## single-layer arsenene/Y(0001)
ML-r2SCAN+rVV10 with HSE06 band edges results
remark: this method failed a lab check
electron Schottky barrier: 1.11 eV

## single-layer WS2/NbSe2
ML-r2SCAN+rVV10 with HSE06 band edges results
remark: this method failed a lab check
electron Schottky barrier: 1.75 eV

## single-layer SnO/Nb(110)
ML-r2SCAN+rVV10 with HSE06 band edges results
remark: this method failed a lab check
electron Schottky barrier: 1.61 eV

## single-layer WSi2N4/Ru(0001)
ML-r2SCAN+rVV10 with HSE06 band edges results
remark: this method failed a lab check
electron Schottky barrier: 0.99 eV

## monolayer MoSe2 on Td-MoTe2
ML-r2SCAN+rVV10 with HSE06 band edges results
remark: this method failed a lab check
electron Schottky barrier: 0.94 eV

## single-layer α-In2Se3 (tetrahedral In down)/Ga(010)
ML-r2SCAN+rVV10 with HSE06 band edges results
remark: this method failed a lab check
electron Schottky barrier: 0.32 eV

## single-layer PdS2/CoSi2(111)
ML-r2SCAN+rVV10 with HSE06 band edges results
remark: this method failed a lab check
electron Schottky barrier: 0.76 eV

## single-layer BiOCl/NiSi2(111)
ML-r2SCAN+rVV10 with HSE06 band edges results
remark: this method failed a lab check
electron Schottky barrier: -0.09 eV

## single-layer PtSe2/Sn(100)
ML-r2SCAN+rVV10 with HSE06 band edges results
remark: this method failed a lab check
electron Schottky barrier: 0.71 eV

## monolayer HfSe2 on Ru(0001)
ML-r2SCAN+rVV10 with HSE06 band edges results
remark: this method failed a lab check
electron Schottky barrier: 0.26 eV

## monolayer h-BN on TiS2
ML-r2SCAN+rVV10 with HSE06 band edges results
remark: this method failed a lab check
electron Schottky barrier: 3.99 eV

## single-layer h-BN/Sb(01-12)
ML-r2SCAN+rVV10 with HSE06 band edges results
remark: this method failed a lab check
electron Schottky barrier: 3.00 eV